Please note that all values here are machine-learned estimates of the indicated method's results, not actual calculations or measurements. Some random noise has been added.

Going by ML-predicted r²SCAN, the dopant segregation energy for interstitial chlorine sitting between the PdGa film and the Si(111) surface (remark: an idealized interface) should be -2.8 eV.
At the ML-predicted r²SCAN level, the segregation energy per atom (most stable interface position minus a position inside the semiconductor) for the hydrogen interstitial at the buried interface of Sn-covered SiGe(110) (remark: an idealized interface) is -1.0 eV.
System: the W_i defect at the junction of LaSi (FeB type) and Ge(110) (remark: an idealized interface); functional: ML-predicted r²SCAN; bulk-to-interface segregation energy: -3.7 eV.
Question: For the Pt₃Si (cementite type)/SiGe(110) interface with a single carbon atom replacing Si (remark: an idealized interface), what is the segregation energy (energy change on moving the dopant from inside the semiconductor to its most stable interface site) in ML-predicted r²SCAN? Answer: about -0.1 eV.
For an interstitial ruthenium atom sitting between the a-Dy₀.₆Hf₀.₄O₁.₇ film and the SiGe₃(001) surface (remark: an idealized interface; a learned potential made the glass), the ML-predicted r²SCAN segregation energy (energy change on moving the dopant from inside the semiconductor to its most stable interface site) is -1.34 eV.
The ML-predicted r²SCAN result for the energy of segregation (dopant at the optimal interface site minus dopant in the semiconductor) of a single ruthenium interstitial at the interface that SiGe(100) forms with Ag (fcc) (remark: an idealized interface) is -0.6 eV.
Here the dopant segregation energy (best interface site relative to the semiconductor interior, negative if the interface is preferred) for PdAs₂ (relaxed from COD 9012346) on Si(100) with the indium-on-Si substitution at the interface (remark: an idealized interface) is given by ML-predicted r²SCAN as -1.5 eV.
For reference, the ML-predicted r²SCAN dopant segregation energy (best interface site relative to the semiconductor interior, negative if the interface is preferred) for boron at a site normally held by Si at the interface that Si(100) forms with GdSi₂ (remark: an idealized interface) is -0.7 eV.
Density functional theory with ML-predicted r²SCAN puts the dopant segregation energy (positive if the dopant prefers the semiconductor interior to every interface site) for Ni (fcc) on Si(100) with the C_i defect at the interface (remark: an idealized interface) at -2.63 eV.
Result for manganese at an interstitial site at the Si(100) face beneath a layer of ScIn₃ (remark: an idealized interface), ML-predicted r²SCAN level, solute segregation energy (energy with the dopant at its preferred interface site less that with it in the semiconductor): about -1.8 eV.
Turning to aluminum at a site normally held by Si in the interfacial region of NbPt₂/Si(110) (remark: an idealized interface), the ML-predicted r²SCAN interfacial dopant segregation energy amounts to about -2.2 eV.
Within ML-predicted r²SCAN, the segregation energy (best interface site versus semiconductor bulk, negative values favour pile-up) for the vanadium interstitial located at the Si(100)/a-Al₂Ti₂O₇ boundary (remark: an idealized interface; a learned potential made the glass) comes to about -0.6 eV.
If you need the minimum segregation energy (interface minus semiconductor interior, at the most favourable site) for palladium at an interstitial site at the interface that Si(111) forms with YSb (rock salt) (remark: an idealized interface), ML-predicted r²SCAN gives -1.72 eV.
ML-predicted r²SCAN puts the segregation energy (dopant energy at the best interface site minus that inside the semiconductor) for an interface between ErGa₃ and Ge(100) containing the N_i defect (remark: an idealized interface) at about -3.0 eV.
The ML-predicted r²SCAN result for the interfacial dopant segregation energy of substitutional beryllium in the interfacial region of Pt₃Si/Ge(111) (remark: an idealized interface) is -0.7 eV.
Note that the ML-predicted r²SCAN dopant segregation energy for a single carbon interstitial at an interface site in the PdGe (MnP type)/Si(100) stack (remark: an idealized interface) is about -1.5 eV.
If ML-predicted r²SCAN is used for sulfur on the Si sublattice at the buried interface of ZrGe (FeB type)-covered SiGe(110) (remark: an idealized interface), the resulting segregation energy (dopant energy at the best interface site minus that inside the semiconductor) is -2.62 eV.
For substitutional tin on the Si site at the ZrVSi/Si(110) interface (remark: an idealized interface), the dopant segregation energy (best interface site relative to the semiconductor interior, negative if the interface is preferred) expected from ML-predicted r²SCAN is -0.21 eV.
